{"formula": "LuAl31Sb16P16", "sg": "C2", "xc": "ML-HSEsol", "predicted band gap [eV]": 1.72}